Calculated results with some random noise added

4H-SiC [P63mc], interstitial H next to interstitial H by approximate HSE06 → transition level ε(-2/0) measured down from the CBM 0.36 eV
wurtzite GaN, Be–Mg complex (Be_Ga–Mg_Ga) by approximate HSE06 (remark: the host may rearrange around Be_Ga–Mg_Ga(+1)) → transition level ε(-1/+1) measured down from the CBM 2.96 eV
anatase TiO2 [I41/amd], Mg–N complex (Mg_Ti–N_O) by approximate HSE06 (remark: Mg_Ti–N_O(+5) has rearranged away from the named sites; Mg_Ti–N_O(+5) may not be converged) → transition level ε(+2/+5) measured down from the CBM 1.69 eV
alpha-Al2O3 [R-3c], Ga on Al's site next to N on O's site by approximate HSE06 → transition level ε(+2/+3) measured down from the CBM 6.99 eV
quartz (SiO2) [P3221], Al–Mg complex (Al_Si–Mg_Si) by approximate HSE06 (remark: the host may rearrange around Al_Si–Mg_Si(+1); the host may rearrange around Al_Si–Mg_Si(0)) → transition level ε(0/+1) measured down from the CBM 6.48 eV
diamond cubic Si [Fd-3m], Zn on Si's site next to interstitial Cu by approximate HSE06 → transition level ε(-1/0) measured down from the CBM 0.48 eV
sinoite (Si2N2O), Al on the Si site (Al_Si) by approximate HSE06 → transition level ε(0/+1) measured down from the CBM 7.09 eV
HfO2 (hafnium oxide) [Pca21], Mg–N complex (Mg_Hf–N_O) by approximate HSE06 (remark: the host may rearrange around Mg_Hf–N_O(0); Mg_Hf–N_O(-1) has rearranged away from the named sites; the host may rearrange around Mg_Hf–N_O(-1)) → transition level ε(-1/0) measured down from the CBM 3.89 eV
wurtzite AlN [P63mc], O on N's site next to Si on Al's site by approximate HSE06 → transition level ε(-1/0) measured down from the CBM -0.04 eV
hexagonal La2O3, N–vacancy complex (N_O–V_O) by approximate HSE06 (remark: a level of N_O–v_O may be missing) → transition level ε(+2/+4) measured down from the CBM 3.93 eV
HfSiO4 [I41/amd], Al–Ti complex (Al_Si–Ti_Hf) by approximate HSE06 → transition level ε(+1/+2) measured down from the CBM 7.39 eV
zircon (ZrSiO4), Y–vacancy complex (Y_Zr–V_O) by approximate HSE06 → transition level ε(-1/+1) measured down from the CBM 2.6 eV